Neural-network predictions for known or invented materials.

- glassy germanium-antimony-tellurium (29 at.% Ge, 37 at.% Sb and 34 at.% Te): ML-r2SCAN+rVV10 (remark: a learned potential made the glass) elastic modulus (E) 30.3 GPa
- glassy Ta₃₀.₅O₅₆.₃N₁₃.₂: ML-r2SCAN+rVV10 (remark: a learned potential made the glass) elastic modulus (E) 114 GPa
- amorphous Si63Ca30Al7 oxide: ML-r2SCAN+rVV10 (remark: a learned potential made the glass) elastic modulus (E) 70 GPa
- non-crystalline cobalt-nickel-germanium-boron (62 at.% Co, 17 at.% Ni, 6 at.% Ge and 15 at.% B): ML-r2SCAN (remark: a learned potential made the glass; the modulus is about 15% above a fully relaxed glass's) elastic modulus (E) 153 GPa
- amorphous Hf60Y23W17 oxide: ML-r2SCAN+rVV10 (remark: a learned potential made the glass) elastic modulus (E) 112 GPa
- amorphous In76Ca24 oxynitride with 17% N: ML-r2SCAN+rVV10 (remark: a learned potential made the glass) elastic modulus (E) 95 GPa
- glassy Si₁₆.₈₆P₈.₉₃B₆.₂₈Al₀.₉₉O₆₆.₉₄: ML-r2SCAN+rVV10 (remark: a learned potential made the glass) elastic modulus (E) 53 GPa
- glassy Si₁₉.₄Y₁₂.₈Ta₄.₄O₅₂.₇N₁₀.₈: ML-r2SCAN+rVV10 (remark: a learned potential made the glass) elastic modulus (E) 103 GPa
- glassy Ti₁₈.₅Bi₁₅.₂Y₂.₅O₆₃.₇: ML-r2SCAN+rVV10 (remark: a learned potential made the glass) elastic modulus (E) 82 GPa
- amorphous Hf80Zr20 oxynitride with 47% N: ML-r2SCAN+rVV10 (remark: a learned potential made the glass) elastic modulus (E) 163 GPa
- glassy copper-tellurium-hydrogen (5 at.% Cu, 40 at.% Te and 55 at.% H, 2.194 g/cc): ML-r2SCAN+rVV10 (remark: a learned potential made the glass) elastic modulus (E) 42.2 GPa
- glassy Hf₁₅.₂In₁₃.₆Zn₁₀.₁O₆₁: ML-r2SCAN+rVV10 (remark: a learned potential made the glass) elastic modulus (E) 117 GPa
- amorphous Ta59Mo41 oxynitride with 47% N: ML-r2SCAN+rVV10 (remark: a learned potential made the glass) elastic modulus (E) 133 GPa
- amorphous Ge36Se58Te6: ML-r2SCAN+rVV10 (remark: a learned potential made the glass) elastic modulus (E) 18.6 GPa
- glassy Hf₁₆.₂La₉Al₆.₅Te₄.₃O₆₄.₁: ML-r2SCAN+rVV10 (remark: a learned potential made the glass) elastic modulus (E) 104 GPa
- glassy Ge₂₄.₇Si₈.₇O₆₆.₇: ML-r2SCAN+rVV10 (remark: a learned potential made the glass) elastic modulus (E) 48.4 GPa
- glassy Hf₂₈.₃La₇.₅Al₃.₅O₃₅.₈N₂₄.₉: ML-r2SCAN+rVV10 (remark: a learned potential made the glass) elastic modulus (E) 136 GPa
- amorphous Al49Zr34Hf17 oxide: ML-r2SCAN+rVV10 (remark: a learned potential made the glass) elastic modulus (E) 148 GPa
- glassy Si₁₈.₂Y₁₈.₂O₆₃.₆: ML-r2SCAN+rVV10 (remark: a learned potential made the glass) elastic modulus (E) 93 GPa
- glassy Al₂₁.₃B₁₈Si₂.₅O₄₆.₅N₁₁.₆: ML-r2SCAN+rVV10 (remark: a learned potential made the glass) elastic modulus (E) 117 GPa
- amorphous Zr36Mg29Si28Ti7 oxide: ML-r2SCAN+rVV10 (remark: a learned potential made the glass) elastic modulus (E) 111 GPa
- glassy In₂₂.₈Ta₁₂.₃O₆₄.₉: ML-r2SCAN+rVV10 (remark: a learned potential made the glass) elastic modulus (E) 103 GPa
- glassy magnesium-hydrogen (65 at.% Mg and 35 at.% H, 1.848 g/cc): ML-r2SCAN+rVV10 (remark: a learned potential made the glass) elastic modulus (E) 44.4 GPa
- glassy Zn₂₈.₅Ba₂₁.₅O₅₀: ML-r2SCAN+rVV10 (remark: a learned potential made the glass) elastic modulus (E) 52.4 GPa